Machine-learning estimates for known or invented materials.

We ran ML-r²SCAN on PbSm₂ZrO₇ (#25) and found that its atomisation energy per atom is 6.37 eV atom⁻¹.
When Bi₂CoCrO₆ (#146) is calculated with ML-r2SCAN+U, the Young modulus is 182 GPa.
When the C(0001) (graphite structure)/Pb(001) interface is calculated with ML-r2SCAN+rVV10 (remark: this method failed a lab check), the equilibrium contact angle is 104 deg.
When Ga₄FeCu₄Mo₃O₂₀ (#2) is calculated with ML-r2SCAN+U shifted to the HSE06 gap, the double refraction for 589 nm light is 0.33.